Estimates, from a fitted model

Each compound, then its ML-estimated energy of formation [eV atom⁻¹]
BTi5 | -0.28
DyC4Br3Cl4 | -0.69
NiHg2 | -0.03
KReSe4 | -0.55
BaCuCl4 | -1.85
Ni2AsHO5 (Pnnm) | -1.37
Lu2SrO4 | -3.66
AgDyFe2O5 | -2.08
AlCo2Ni | -0.31
Br3HgRb | -1.19
CuI2 (copper(II) iodide) (P-3m1) | -0.22
Co24Ge5 | -0.09
GaInO6Se | -1.51
C3Gd2N6 | -0.83
LaSBr | -2.46
Ba2FN | -1.99
EuFe2 | 0.00
Ag6Te4Mo3O20 | -1.21
RbHg | -0.24
Co3Ge | -0.13
Ba3H4 | -0.55
Sr0.39Ca0.61O | -3.22
Ni3Si4 | -0.39
CoPt5 | -0.04
NiPt2 (Fd-3m) | -0.06
TeSe5Ag4 | -0.09
Ni8V | -0.09
STe | 0.00
Cs2SiCl6 | -1.90
CdCl3 | -1.14
AuI3 (gold triiodide) | -0.06
LiN2W | -0.81